{"compound": "Sr4HfScGe4", "space_group": "P4/m, No. 83", "method": "ML-DFT-r2SCAN", "mean sound velocity v_m [km/s]": 2.7}
{"compound": "CrAlS2F2", "space_group": "Pmmm, No. 47", "method": "ML-r²SCAN+U+rVV10", "mean sound velocity v_m [km/s]": 4.3}
{"compound": "InPdAuSc", "space_group": "I-4m2, No. 119", "method": "ML-DFT-r2SCAN", "mean sound velocity v_m [km/s]": 2.0}
{"compound": "Ga2AgLiS4", "space_group": "C2/c, No. 15", "method": "ML-r²SCAN+rVV10", "mean sound velocity v_m [km/s]": 2.7}
{"compound": "Co4Ba2O7Cl", "space_group": "P-1, No. 2", "method": "ML-r²SCAN+U", "mean sound velocity v_m [km/s]": 2.7}
{"compound": "Ni9Si2Y", "space_group": "P4/mmm, No. 123", "method": "ML-DFT-r2SCAN", "mean sound velocity v_m [km/s]": 3.7}
{"compound": "SnAg2Sc", "space_group": "Cmcm, No. 63", "method": "ML-DFT-r2SCAN", "mean sound velocity v_m [km/s]": 2.2}
{"compound": "Hf2BiLaO7", "space_group": "P3_121, No. 152", "method": "ML-DFT-r2SCAN", "mean sound velocity v_m [km/s]": 3.2}
{"compound": "TiC5Zn4", "space_group": "P4/mmm, No. 123", "method": "ML-DFT-r2SCAN", "mean sound velocity v_m [km/s]": 4.4}
{"compound": "Sn7PbO16", "space_group": "Cmmm, No. 65", "method": "ML-r²SCAN+U", "mean sound velocity v_m [km/s]": 4.0}
{"compound": "Pt2ZrGe", "space_group": "Cmcm", "method": "ML-DFT-r2SCAN", "mean sound velocity v_m [km/s]": 2.5}
{"compound": "Ni2CoO2(ScO3)", "space_group": "Pbam", "method": "ML-r²SCAN+U", "mean sound velocity v_m [km/s]": 4.5}